Within ML-r2SCAN, hexagonal CsMgNiH5 (space group #194) is found to have a hole mass (along c) of 0.7 m_e.